ML-DFT-r2SCAN gives ZnSeF6 (space group P-31c) a high-frequency dielectric constant ε_∞ (r2SCAN) of 2.8. ML-DFT-r2SCAN gives BeGe2 (space group Cmce) an electrical resistivity at 300 K of 21 μΩ·cm.